A fitted model's guesses for materials that may not exist

ML-GW (G₀W₀@r²SCAN) run on Tl₂PtF₆ (space group #225) finished: predicted bandgap = 5.52 eV
ML-HSE06 run on Na₄Ta₂BO₁₃ (space group #15) finished: predicted bandgap = 4.23 eV
ML-HSE06 run on Zn₉Cu₄S₈I₄Cl₂ (space group #12) finished: predicted bandgap = 2.53 eV
ML-HSE06 run on Ru2In2Ga (space group P4/mbm) finished: predicted bandgap = 0.00 eV
ML-HSE06 run on Ag2Ir3O8 (space group C2/m) finished: predicted bandgap = 0.07 eV
ML-HSE06 run on Li₂TeO₄ (lithium tellurate) (space group #91) finished: predicted bandgap = 4.51 eV
ML-HSE06 run on C₁₅H₁₂O₂S (space group #2) finished: predicted bandgap = 3.47 eV
ML-HSE06 run on KNaZn2P2 (space group P-3m1) finished: predicted bandgap = 1.78 eV
ML-HSE06 run on CaNi(AsO₄)F (space group #15) finished: predicted bandgap = 5.27 eV
ML-HSE06 run on Cr₃O₈ (space group #132) finished: predicted bandgap = 2.33 eV
ML-HSE06+D3 run on CaZn₁₅S₁₆ (space group #156) finished: predicted bandgap = 3.33 eV
ML-HSE06+D3 run on Na₄MgAs₂ (space group #166) finished: predicted bandgap = 1.11 eV
ML-HSE06 run on ZnHgSeS (space group #33) finished: predicted bandgap = 1.35 eV
ML-DD-r²SCANH with spin-orbit coupling run on SrGa₄O₇ (space group #176) finished: predicted bandgap = 6.22 eV
ML-HSEsol run on ThMg₂Si₅C₂₆ (space group #55) finished: predicted bandgap = 0.10 eV
ML-HSE06 run on K2MgP2S6 (space group C2/m) finished: predicted bandgap = 3.89 eV
an ML model of an optimally tuned hybrid with spin-orbit coupling run on ScIn₂GaO₆ (space group #148) finished: predicted bandgap = 4.67 eV
ML-HSE06 run on Nb2PdSe4S2 (space group C2/m) finished: predicted bandgap = 0.00 eV
ML-GW (G₀W₀@HSE06) run on Y2Cr2TeF13 (space group P-1) finished: predicted bandgap = 4.86 eV
ML-HSE06 run on K₈Ba₄Sn₃Ge₆Pb₃ (space group #88) finished: predicted bandgap = 0.86 eV
ML-HSE06 run on Sr₁₁Nb₂Cu₂Ag₄SnF₁₂ (space group #107) finished: predicted bandgap = 0.00 eV
ML-HSE06 run on C₇H₁₀Ru₂O₅ (space group #82) finished: predicted bandgap = 3.88 eV
ML-HSE06+D3 run on SnSbZrSF (space group #12) finished: predicted bandgap = 0.00 eV
ML-HSE06 run on C₁₃H₁₅BrO₇ (space group #1) finished: predicted bandgap = 4.58 eV